{"compound": "LaHS", "space_group": "P63/mmc", "method": "ML-HSE06", "predicted min. direct gap [eV]": 3.28}
{"compound": "YTaO4", "space_group": "C2/c", "system": "interstitial Ta", "method": "ML-HSE06", "remark": "further charges may be stable", "acceptor level (0/−) below Ec [eV]": 1.06}
{"compound": "CdCr₅Se₈", "space_group": "Fmmm", "method": "ML-r2SCAN", "upper limit of the phonon spectrum [cm-1]": 289}
{"compound": "PbS₂O₅", "space_group": "P2₁/c", "system": "phosphorus-on-sulfur substitution", "method": "ML-r²SCAN+rVV10, against HSE06's band edges", "deepest defect transition level, from the nearer of the VBM and CBM [eV]": 1.95}